melt-quenched amorphous ZnO-doped SiO<sub>2</sub> (24 mol% ZnO)
functional: ML-r2SCAN+rVV10
remark: a learned potential made the glass
Young's modulus: 61 GPa

melt-quenched amorphous H<sub>61</sub>N<sub>17</sub>P<sub>12</sub>Ti<sub>10</sub> (1.810 g/cm3)
functional: ML-r2SCAN+rVV10
remark: a learned potential made the glass
Young's modulus: 54 GPa

melt-quenched amorphous Sn<sub>53</sub>As<sub>17</sub>Ge<sub>15</sub>Sb<sub>15</sub>
functional: ML-r2SCAN+rVV10
remark: a learned potential made the glass
Young's modulus: 45 GPa

amorphous Si69Al17Ge14 oxide
functional: ML-r2SCAN+rVV10
remark: a learned potential made the glass
Young's modulus: 67 GPa

amorphous Sc50Si50 oxide
functional: ML-r2SCAN+rVV10
remark: a learned potential made the glass
Young's modulus: 93 GPa

amorphous Si72B28 at 2.195 g/cm³
functional: ML-r2SCAN+rVV10
remark: a learned potential made the glass
Young's modulus: 120 GPa

melt-quenched amorphous Ga<sub>63</sub>Ge<sub>19</sub>Te<sub>18</sub>
functional: ML-r2SCAN+rVV10
remark: a learned potential made the glass
Young's modulus: 64 GPa

a-Fe<sub>67</sub>B<sub>18</sub>Cr<sub>8</sub>Si<sub>7</sub>
functional: ML-DFT (r2SCAN)
remark: a learned potential made the glass; the modulus is about 15% above a fully relaxed glass's
Young's modulus: 171 GPa

amorphous Hf81Si13Ge6 oxide
functional: ML-r2SCAN+rVV10
remark: a learned potential made the glass
Young's modulus: 133 GPa

melt-quenched amorphous Ta<sub>2</sub>O<sub>5</sub>-SiO<sub>2</sub> (molar ratio 46:54)
functional: ML-r2SCAN+rVV10
remark: a learned potential made the glass
Young's modulus: 78 GPa

amorphous Ni39Fe28B33
functional: ML-DFT (r2SCAN)
remark: a learned potential made the glass; the modulus is about 15% above a fully relaxed glass's
Young's modulus: 177 GPa

amorphous Zn44W28Fe28 oxide
functional: ML-r2SCAN+rVV10
remark: a learned potential made the glass
Young's modulus: 62 GPa